These calculated values have been blurred a little, so none is exact

{"formula": "m-HfO2", "case": "F_O-S_O pair", "xc": "approximate HSE06", "remark": "a level of F_O–S_O may be missing", "transition level for +3/+1 relative to the VBM [eV]": 1.84}